Estimated by a model fitted to DFT

[ML-r2SCAN+rVV10] Pt(111) on WSi2(110) (molybdenum disilicide structure) (remark: this method has passed no lab check, and failed one on pairs that react): separation work = 4.33 J m⁻²
[ML-r2SCAN+rVV10] P21/c SrBiO3(010) on P21/m TiS3(001): ideal work of separation (W_sep) = 0.9 J m⁻²
[ML-r2SCAN+rVV10] I4/mmm SrGa4(112) on Fm-3m Co2FeAl(100): ideal work of separation (W_sep) = 3.41 J m⁻²
[ML-r2SCAN+rVV10] Zr(0001) on VB(101) (CrB structure) (remark: this method has passed no lab check, and failed one on pairs that react): separation work = 4.25 J m⁻²
[ML-r2SCAN+rVV10] P6/mmm TaB2(10-11) on Fm-3m ThSe(100): ideal work of separation (W_sep) = 2.01 J m⁻²
[ML-r2SCAN+rVV10] Tl (0001) (P63/mmc) grown on YCu5 (0001) (P6/mmm): ideal work of separation (W_sep) = 1.79 J m⁻²
[ML-r2SCAN+rVV10] MnGa (001) (P4/mmm) grown on HfRu (100) (Pm-3m): ideal work of separation (W_sep) = 4.34 J m⁻²
[ML-r2SCAN+rVV10] P-3m1 NiTe2(0001) on P6/mmm LaCu2(10-10): ideal work of separation (W_sep) = 1.87 J m⁻²
[ML-r2SCAN+rVV10] Ba2PdF6 (100) (Cmce) grown on NaBr (100) (Fm-3m): ideal work of separation (W_sep) = 0.64 J m⁻²
[ML-r2SCAN+rVV10] KHoS2 (0001) (R-3m) grown on Rb2PbCl6 (111) (Fm-3m): ideal work of separation (W_sep) = 0.51 J m⁻²
[ML-r2SCAN+rVV10] Rh (001) on top of NaF (110) (remark: this method failed a lab check: a work of adhesion's change between two substrates): separation work = 0.74 J m⁻²
[ML-r2SCAN+rVV10] ScB12 (100) (Fm-3m) grown on InPO4 (011) (Cmcm) (remark: this method failed a lab check: work of separation): ideal work of separation (W_sep) = 1.99 J m⁻²
[ML-r2SCAN+rVV10] PrMg2 (111) (Fd-3m) grown on LaRu2 (111) (Fd-3m): ideal work of separation (W_sep) = 2.49 J m⁻²
[ML-r2SCAN+rVV10] Pt2Si (112) (I4/mmm) grown on MoC (10-10) (P-6m2): ideal work of separation (W_sep) = 3.29 J m⁻²
[ML-r2SCAN+rVV10] SrCO3 (001) (Pnma) grown on ZnTiO3 (0001) (R-3): ideal work of separation (W_sep) = 0.93 J m⁻²
[ML-r2SCAN+rVV10] CoGe (100) (C2/m) grown on K2PtS2 (011) (Immm) (remark: this method failed a lab check: work of separation): ideal work of separation (W_sep) = 0.57 J m⁻²
[ML-r2SCAN+rVV10] Ir4Si5 (001) (P21/m) grown on PdHg (110) (P4/mmm): ideal work of separation (W_sep) = 2.41 J m⁻²
[ML-r2SCAN+rVV10] TiSe2 (0001) (P-3m1) grown on ZnTe (100) (F-43m) (remark: this method failed a lab check: work of separation): ideal work of separation (W_sep) = 0.35 J m⁻²
[ML-r2SCAN+rVV10] TiSi2 (021) (Cmcm) grown on LuIr2 (110) (Fd-3m): ideal work of separation (W_sep) = 4.55 J m⁻²
[ML-r2SCAN+rVV10] Nb6C5 (110) (C2/m) grown on TmAu (100) (Pm-3m): ideal work of separation (W_sep) = 3.35 J m⁻²
[ML-r2SCAN+rVV10] Ca3VN3 (001) (Cmcm) grown on RuP2 (010) (Pnnm): ideal work of separation (W_sep) = 1.85 J m⁻²
[ML-r2SCAN+rVV10] Ti3Al (0001) (P63/mmc) grown on PaAs (100) (Fm-3m): ideal work of separation (W_sep) = 2.88 J m⁻²
[ML-r2SCAN+rVV10] Ti (0001) on top of Ni2B (112) (remark: this method has passed no lab check, and failed one on pairs that react): separation work = 5.24 J m⁻²
[ML-r2SCAN+rVV10] Pd5B2 (201) (C2/c) grown on Os (10-11) (P63/mmc): ideal work of separation (W_sep) = 4.36 J m⁻²